Machine-learning estimates, not calculations

ML-estimated HSE06 predicts that Sn on Al's site next to interstitial O in α-Al2O3 (remark: shallow levels aren't counted) has a +2/+1 thermodynamic level (from VBM) of 0.89 eV. surrogate HSE06 predicts that the nearest-neighbour pair of the B-on-Si substitution and K occupying one Si site in alpha-quartz SiO2 (remark: shallow levels aren't counted) has a (-2/-3) level measured from the valence band maximum of 4.22 eV.